Estimated by a model fitted to DFT

baddeleyite-type HfO2, Sn at a site normally held by Hf and Fe occupying one Hf site on neighbouring sites by ML-HSE06 -> equilibrium binding energy at mid-gap 0.01 eV
SiC [P63mc], Mg migration by the interstitial mechanism, 4H, charge +2 by ML-r2SCAN -> migration barrier 2.21 eV